# Estimates from a network trained on simulations for real and hypothetical materials (not simulated directly)

[ML-r²SCAN] InIrY (space group C2/m), (010) slab: vacuum work function = 3.79 eV
[ML-r²SCAN] Y2O3–Sc2O3 glass (93 mol% Y2O3, 7 mol% Sc2O3) (remark: a learned potential made the glass): DC dielectric constant = 18.2